I4/mmm ZrH2(101) on P63mc AlN(11-20), fit 3 by ML-r2SCAN+rVV10 with HSE06 band edges (remark: this method failed a lab check) => electron barrier 2.46 eV
hexagonal LaGa2(0001) on top of rhombohedral Al2O3(01-12) by ML-r2SCAN+rVV10 with HSE06 band edges (remark: this method failed a lab check) => electron barrier 3.09 eV
P63/mmc PtSb(10-11) on Fm-3m PbS(100) by ML-r2SCAN+rVV10 with HSE06 band edges (remark: this method failed a lab check) => electron barrier 0.06 eV
body-centered tetragonal In(101) on top of orthorhombic BeSiN2(010) by ML-r2SCAN+rVV10 with HSE06 band edges (remark: this method failed a lab check) => electron barrier 3.36 eV